# ML estimates for real and hypothetical materials (not simulated directly)

zinc-tungsten-copper amorphous alloy (71 at.% Zn, 22 at.% W and 7 at.% Cu) by ML-r²SCAN (remark: a learned potential made the glass) → formation energy E_f 0.25 eV per atom
Rh2FeMo in #139, (110) facet by ML-r²SCAN → surface formation energy 2.73 J/m²